ML-r2SCAN+rVV10 with HSE06 band edges predicts that the AgLaOS(102)/Cs2SnCl6(111) heterojunction has a valence offset (film less substrate) of 3.20 eV.
ML-r2SCAN+rVV10 with HSE06 band edges gives the BaPdS2(010)/KAuO2(001) heterojunction a valence offset (film less substrate) of 0.61 eV.
ML-r2SCAN+rVV10 with HSE06 band edges gives F-43m NbRuSb(110) on I41/amd ScVO4(100) a valence offset (film less substrate) of 3.42 eV.
ML-r2SCAN+rVV10 with HSE06 band edges predicts that the CaCl2(010)/LaBr3(10-10) heterojunction has a valence offset (film less substrate) of -0.74 eV.